{"compound": "HfZr2CoPt2Al3", "space_group": "Amm2", "method": "ML-r²SCAN", "C13 [GPa]": 141}